Estimated by a model fitted to DFT

We ran ML-predicted HSE06 on Hf on B's site next to La on B's site in h-BN in P63/mmc and found that its binding energy (positive if they attract) (Fermi level at the conduction band's bottom) is 0.9 eV. We ran ML-HSE06 on the F_Si-Pd_Si pair in silicon and found that its binding energy (attraction positive) for F_Si(0) + Pd_Si(-1) → F_Si–Pd_Si(-1) is 2.25 eV. When S on N's site next to Zr on Ga's site in wurtzite GaN is calculated with surrogate HSE06, the E_B (neutral) is -0.73 eV. We ran estimated HSE06 on Zn on the Al site beside Sn at an Al site in wurtzite AlN and found that its binding energy (attraction positive) for Sn_Al(+1) + Zn_Al(0) → Sn_Al–Zn_Al(+1) is 0.1 eV. When interstitial Li next to interstitial Li in alpha-quartz SiO2 in P3221 is calculated with ML-estimated HSE06, the equilibrium binding energy at the conduction band's bottom is 0.38 eV. We ran ML-estimated HSE06 on Se substituting for Ge next to a N_i interstitial in germanium and found that its binding energy with the Fermi level at the conduction band's bottom is 1.26 eV. We ran ML-predicted HSE06 on Ga substituting for Si and Pd occupying one Ge site side by side in zinc-blende SiGe in F-43m (an ordered alloy) and found that its binding energy (positive if they attract) (Fermi level at mid-gap) is 0.3 eV. When a nearest-neighbor pair of an extra, interstitial N atom and S on the Si site in 4H-SiC is calculated with estimated HSE06, the binding energy of the neutral pair is 2.15 eV. We ran surrogate HSE06 on B occupying one Ge site with a single Be atom replacing Ge as its nearest neighbour in quartz-type GeO2 and found that its fixed-charge binding energy for B_Ge(+1) + Be_Ge(0) → B_Ge–Be_Ge(+1) is 1.61 eV. When Ag at a site normally held by Cd immediately neighbouring a single Ni interstitial in cubic CdTe is calculated with ML-estimated HSE06, the binding energy (positive if they attract) (Ag_Cd(-1) + Ni_i(+2) → Ag_Cd–Ni_i(+1)) is 0.77 eV. We ran surrogate HSE06 on Li replacing a Hf atom paired with Mg on the Hf site in polar orthorhombic HfO2 and found that its pair binding energy for a Fermi level at the host's own trapped hole's level is 0.71 eV. When the Nb_In-Sr_Zn pair in InGaZnO4 in P2/m (an ordered alloy) is calculated with ML-estimated HSE06, the binding energy for Nb_In(+2) + Sr_Zn(0) → Nb_In–Sr_Zn(+2) is 0.15 eV. We ran surrogate HSE06 on a F atom at an interstitial site beside Li replacing an In atom in zinc-blende InP and found that its pair binding energy at total charge 0 is 1.29 eV. When the Bi_C-Pt_C pair in diamond is calculated with surrogate HSE06, the pair binding energy (Bi_C(+1) + Pt_C(0) → Bi_C–Pt_C(+1)) is 1.58 eV. When the Ge_Mg substitutional defect with Ga substituting for Mg as its nearest neighbour in rock-salt MgO is calculated with surrogate HSE06, the binding energy with pair and constituents neutral is 0.55 eV. We ran ML-HSE06 on the 1NN complex of an extra K atom between lattice sites with an interstitial F atom in sapphire (Al2O3) and found that its binding energy, neutral complex from neutral partners is 7.05 eV.